Pd9Cu2Bi (P4/mmm) | ML-r²SCAN | least unscreened plasma energy over polarisations 3.20 eV